film of cubic NbN(100) on rutile RuO2(110)
functional: ML-r2SCAN+rVV10
remark: this method failed a lab check
work of separation: 3.1 J/m²

Al2In2Ni27S6 (P4/mmm)
functional: ML-r2SCAN
bulk modulus: 172 GPa

ML antimonene/IrO2(110)
functional: ML-r2SCAN+rVV10 with HSE06 band edges
remark: this method failed a lab check
electron barrier: 0.8 eV

hexagonal Hf3Zr3RhBi2 (P-62m, #189)
functional: ML-r2SCAN
shear modulus: 64 GPa